{"formula": "Fm-3m Co2FeGa(111) on F-43m BP(110)", "xc": "ML-r2SCAN+rVV10 with HSE06 band edges", "remark": "this method failed a lab check", "electron barrier [eV]": 1.27}
{"formula": "Pnma Ca2Si(100) on Fm-3m YSe(100)", "xc": "ML-r2SCAN+rVV10", "remark": "this method failed a lab check", "work of separation [J/m²]": 0.85}
{"formula": "Sn4Te3Se", "sg": "R3m", "xc": "ML-r2SCAN+rVV10", "mean lattice thermal conductivity with one isotope of each element at 300 K by the Boltzmann equation in r2SCAN [W/(m K)]": 1.34}
{"formula": "BaSi6C8", "sg": "Imm2", "case": "B incorporated on the C sublattice, at the chemical potential limit most favorable to the defect", "xc": "ML-r2SCAN with HSE06 band edges", "remark": "further charges may be stable", "formation energy with Fermi level in mid gap [eV]": 1.02}
{"formula": "MgBe2Sb2", "sg": "P-3m1", "case": "(0001) surface", "xc": "an ML model of the study of adsorption in HSE06+D4 (starting from r2SCAN+rVV10's structures)", "adsorption energy of CO by HSE06+D4 [eV]": -0.80}
{"formula": "Na3Cr2Ni5AsO12", "sg": "C2/m", "xc": "ML-r2SCAN+U", "electron effective mass [electron masses]": 3.8}
{"formula": "bilayer Cu3Se2O6F2", "xc": "ML-r2SCAN+rVV10", "remark": "this method failed a lab check", "work of separation [J/m²]": 0.377}
{"formula": "72.6SiO2–14B2O3–13.4Li2O glass (mol%)", "xc": "ML-r2SCAN+rVV10", "remark": "a learned potential made the glass", "Young's modulus [GPa]": 56}
{"formula": "Ca2V2O7 (101) on top of Sr3SiO5 (101)", "xc": "ML-r2SCAN+rVV10 with HSE06 band edges", "valence offset (film less substrate) [eV]": -1.40}
{"formula": "InGaAs (81.25% In)–MgS0.4375Se0.0625Te0.5 heterointerface, (001) orientation, at the in-plane lattice constant of InP", "xc": "ML-HSE06 with spin–orbit coupling", "remark": "this method failed a lab check", "electron barrier from the first layer into the second [eV]": 1.41}
{"formula": "BeCdSi2As4", "sg": "I-4", "case": "Li on Cd's site", "xc": "an ML model of the study of a defect (r2SCAN, against HSE06's band edges)", "remark": "further charges may be stable", "defect's formation energy in mid-gap, under the growth that favours it [eV]": -0.06}
{"formula": "36.1Y2O3–63.9SiO2 glass (mol%)", "xc": "ML-r2SCAN", "remark": "a learned potential made the glass", "estimated gap with tail states [eV]": 4.60}
{"formula": "1L-h-BN/Pd (100)", "xc": "ML-r2SCAN+rVV10 with HSE06 band edges", "remark": "this method failed a lab check", "electron barrier [eV]": 2.88}
{"formula": "Si0.71875Ge0.15625Sn0.125–SiGe (28.125% Ge) heterointerface, (001) orientation, at the in-plane lattice constant of Si0.875Sn0.125", "xc": "ML-HSE06 with spin–orbit coupling", "remark": "this method failed a lab check", "hole barrier from the first layer into the second [eV]": 0.15}
{"formula": "Sc3Ti2HfN6", "sg": "C2/m", "xc": "ML-r2SCAN", "shear modulus [GPa]": 187}
{"formula": "Ga0.91Al0.09O1.286N0.143 glass", "xc": "ML-r2SCAN", "remark": "a learned potential made the glass", "formation energy [eV/atom]": -2.16}